Pt2Si on ZnO(10-10) | ML-r²SCAN | interface energy: 0.45 J/m²